These calculated values have been blurred a little, so none is exact

We ran approximate r²SCAN on Li migration by the interstitial mechanism in In2O3 (Ia-3) (bixbyite, charge +1) and found that its migration barrier in all three dimensions is 1.05 eV. When Zr migration by the interstitial mechanism in HfSiO4 (I41/amd) (zircon-type, charge +4) is calculated with approximate HSE06, the migration energy along [0 0 1] is 1.4 eV. When Zn migration by the interstitial mechanism in AlAs (F-43m) (zinc-blende, charge +2) is calculated with approximate HSE06, the migration barrier in all three dimensions is 0.68 eV. When diffusion of interstitial Mg in rutile TiO2 (+2 charge state) is calculated with approximate HSE06, the migration energy along [0 0 1] is 0.54 eV. When diffusion of interstitial Au in ordered ferroelectric HfZrO4 (+3 charge state) is calculated with approximate r²SCAN (remark: r2SCAN's barrier changed by +0.33 eV from the smaller supercell to the larger, so it may not be converged in the cell's size), the migration energy along [1 0 0] is 1.64 eV. We ran approximate r²SCAN on diffusion of Sn-site W via Sn vacancies in rutile SnO2 (-2 charge state) and found that its migration energy along [0 0 1] is 3.85 eV. When diffusion of Al-site Mg via Al vacancies in corundum Al2O3 (-4 charge state) is calculated with approximate r²SCAN (remark: 1 of the search's elastic bands or relaxations gave no result, which could hide a lower path; The guest and the vacancy have formal charges of one sign, so they may repel, and be kept together only by the definition), the migration energy for two-dimensional diffusion in the (0 0 1) plane is 2.73 eV. When diffusion of N-site S via N vacancies in wurtzite AlN (+2 charge state) is calculated with approximate r²SCAN (remark: The guest and the vacancy have formal charges of one sign, so they may repel, and be kept together only by the definition), the migration energy for two-dimensional diffusion in the (0 0 1) plane is 5.06 eV. We ran approximate r²SCAN on diffusion of interstitial Ti in diamond-cubic Ge (+2 charge state, unpaired electrons: 2) and found that its migration barrier in all three dimensions is 1.01 eV. When diffusion of Sc-site Ge via Sc vacancies in bixbyite Sc2O3 (-2 charge state) is calculated with approximate r²SCAN, the migration barrier in all three dimensions is 2.61 eV. When diffusion of interstitial He in α-quartz SiO2 (neutral) is calculated with approximate r²SCAN, the migration energy along [0 0 1] is 0.36 eV. We ran approximate r²SCAN on W migration by the vacancy mechanism in Pt (Fm-3m) (fcc, on Pt's site, paired with a vacancy of Pt) and found that its migration barrier in all three dimensions is 2.55 eV.